Estimates, from a fitted model

Columns: ML-estimated energy gap [electronvolts]; ML-estimated highest phonon frequency [cm-1]; ML-estimated thermal conductivity κ [W/(cm K)]; ML-estimated temperature of fusion [K]; ML-estimated static dielectric constant
Fe0.03Cu0.97O = 1.5 570 0.058 1340 12.5
AuI3 = 1.0 180 0.0071 504 8.3
Bi1.84S1.7Sb0.16Se1.3 = 0.9 270 0.0063 971 83
Na7RbSi2S8 = 3.7 560 0.0091 1079 8.2
Na2Fe3Se4O12 = 2.7 850 0.0246 963 10.2
Hg3Ag2S4 = 1.8 350 0.00466 874 15.0
WS1.7Se0.3 = 2.0 450 0.52 1623 11.4
LiCu2GaO4 = 1.9 690 0.055 1531 11.3